Estimates for ideal, clean interfaces

Task: estimate the estimated r2SCAN+rVV10 result for Ti₂InN(0001) [P6₃/mmc] with a ZrN(100) [Fm3̄m] overlayer.
Answer: ideal work of separation (W_sep) 2.62 J/m2

Task: estimate the estimated r2SCAN+rVV10 result for PdSb₂(110) [Pa3̄] with an AuZn(100) [Pm3̄m] overlayer.
Answer: ideal work of separation (W_sep) 1.88 J/m2

Task: estimate the estimated r2SCAN+rVV10 result for RbNdSe₂(101̄1) [R3̄m] with a NdSe₂(100) [P2₁/c] overlayer.
Answer: ideal work of separation (W_sep) 0.42 J/m2

Q: What does estimated r2SCAN+rVV10 give for Na₃OCl(110) [Pm3̄m] with a NdPt₂(110) [Fd3̄m] overlayer (remark: this method failed a lab check: work of separation)?
A: The ideal work of separation (W_sep) is 1.43 J/m2.

Q: What does estimated r2SCAN+rVV10 give for CeO₂(111) [Fm3̄m] with a BaZnO₂(101̄0) [P3₁21] overlayer?
A: The ideal work of separation (W_sep) is 1.24 J/m2.

Task: estimate the estimated r2SCAN+rVV10 result for Be(0001) on HfO2(−111) (baddeleyite structure) (remark: this method failed a lab check: a work of adhesion's change between two substrates).
Answer: separation work 1.18 J/m2

Task: estimate the estimated r2SCAN+rVV10 result for TaRu(101) [P4/mmm] with a LiGa(100) [Fd3̄m] overlayer.
Answer: ideal work of separation (W_sep) 2.81 J/m2

Q: What does estimated r2SCAN+rVV10 give for TiC(100) [Fm3̄m] with a TaNi₃(010) [Pmmn] overlayer?
A: The ideal work of separation (W_sep) is 4.59 J/m2.